BaHf0.75Ge0.25O3/Sr0.5Pb0.5TiO3 on AgTaO3(001)
functional: an ML model of a dielectric-dependent hybrid + SOC
remark: this method failed a lab check
electron barrier from the first layer into the second: -2.08 eV

cubic O₇Pr₂Zr₂ (space group Fd3̄m), Zrᵢ, under the most favorable growth conditions for the defect
functional: ML-r²SCAN with HSE06 band edges
remark: further charges may be stable
formation energy with Fermi level in mid gap: -1.13 eV

LaSi5 (space group P6/mmm), (11-20) surface
functional: ML-DFT (LDA)
work function: 4.16 eV

monoclinic BaCa₁₁Se₁₀Si₄ (space group P2₁/m)
functional: ML-r²SCAN+rVV10
estimated band gap: 0.89 eV

cobalt monosilicide (110)–thallium(0001) interface
functional: ML-r²SCAN+rVV10
remark: this method failed a lab check
work of separation: 1.30 J/m²

InₓGa₁₋ₓN (x = 0.0625)/AlₓGa₁₋ₓN (x = 0.875) heterojunction, strained to GaN (0001)
functional: ML-HSE06 + SOC
remark: this method failed a lab check
electron barrier from the first layer into the second: 1.30 eV

trigonal Ni₃O₅Ti(101̄0) (space group P3̄)
functional: ML-r²SCAN+U
ionization energy: 5.79 eV

CaMoGa3 (space group P21/m), neutral Ga vacancy, Ga-rich
functional: ML-DFT-r2SCAN
formation energy: 1.75 eV

Sc2NiO6 (space group P212121), neutral O vacancy, O-rich
functional: ML-DFT-r2SCAN
formation energy: 0.53 eV

amorphous Zr49Nb36Sn15
functional: ML-DFT-r2SCAN
remark: a learned potential made the glass; the modulus is about 15% above a fully relaxed glass's
Young's modulus: 86 GPa

SrRhGa4 (space group Pmma)
functional: ML-DFT-r2SCAN
plasma frequency: 3.95 eV

tetragonal Si₂WY₂(110) (space group P4/mbm)
functional: ML-DFT-r2SCAN
surface energy: 1.75 J/m²

rhombohedral BiLi₃Sr₂(0001) (space group R3̄m)
functional: ML-r²SCAN+rVV10
work function: 2.64 eV

TaN-terminated ditantalum nitride (1̄21̄1)–tantalum(110) interface
functional: ML-r²SCAN+rVV10
remark: this method failed a lab check
work of separation: 4.56 J/m²

LiSn4Sb8Se11 (space group R-3m), Se migration by the vacancy mechanism, charge: -2, path: the easiest
functional: ML-HSE06 on a learned potential's paths
migration barrier: 1.09 eV

amorphous Ga₁₉In₄Te₇₇
functional: ML-r²SCAN+rVV10
remark: a learned potential made the glass
Young's modulus: 22.4 GPa

monoclinic OPm₂S₂ (space group P2₁/c)
functional: ML-DFT-r2SCAN
electronic permittivity: 5.85

amorphous H₆₂C₃₀O₄Si₄ (1.916 g/cm3)
functional: ML-DFT-r2SCAN
remark: a learned potential made the glass
static dielectric constant: 4.36

Cu₃Au(111)/single-layer bismuth oxyiodide junction
functional: ML-r²SCAN+rVV10 with HSE06 band edges
remark: this method failed a lab check
electron barrier: -0.45 eV

amorphous Si₀.₈₈Al₀.₁₂O₀.₉₉N₀.₆₃₃
functional: ML-r²SCAN with HSE06's shift
remark: a learned potential made the glass; this method failed a lab check
estimated Tauc gap: 5.42 eV

GaW gate electrode on a-HfO₂
functional: ML-DFT-r2SCAN
remark: a learned potential made the glass; this method failed a lab check
effective work function: 3.94 eV

monoclinic Ga₄B₃H₁₂C₉N₈ (space group P2₁/c)
functional: ML-r²SCAN+rVV10
remark: without LO-TO splitting
highest zone-center phonon: 3449 cm⁻¹

sodium(111) on LaGa₂(0001)
functional: ML-r²SCAN+rVV10
remark: this method failed a lab check
work of separation: 1.41 J/m²

trigonal N₂Cs₄·Cs₂O (space group P3₁21)
functional: ML-DFT-HSE06
estimated band gap: 0.12 eV

NbMoO4 (space group P21), at 300 K
functional: ML-DFT-r2SCAN
isotopically pure lattice thermal conductivity: 10.4 W/(m K)

SrZrₓGe₁₋ₓO₃ (x = 0.25)/calcium stannate heterojunction, strained to Sr₀.₅Pb₀.₅TiO₃ (001)
functional: an ML model of a dielectric-dependent hybrid + SOC
remark: this method failed a lab check
hole barrier from the first layer into the second: 0.74 eV

orthorhombic AgBaO₉P₃(101) (space group P2₁2₁2₁)
functional: ML-DFT-r2SCAN
surface energy: 0.52 J/m²

monoclinic Ca₂La₂O₅ (space group C2/m)
functional: ML-DFT-r2SCAN
formation energy: -3.38 eV per atom

trigonal MoTaTe₄ (space group P3̄m1)
functional: ML-r²SCAN+rVV10
bulk modulus: 38.4 GPa

Sc₃RuC₄/gallium arsenide (100) interface
functional: ML-DFT-r2SCAN
interface energy: -0.31 J/m²

ZnHfF6 (space group R-3), (01-12) surface, from the bulk band edges
functional: ML-DFT-HSE06
ionization energy: 11.60 eV

Y₃Al gate electrode on a-ZrO₂
functional: ML-DFT-r2SCAN
remark: a learned potential made the glass
unrelaxed work of separation: 4.41 J/m²